Machine-learning estimates, not calculations

1. SiC, substitutional Cl on the Si sublattice diffusing with a Si vacancy in the -1 charge state, 3C: surrogate r2SCAN kinetic barrier to long-range diffusion 4.55 eV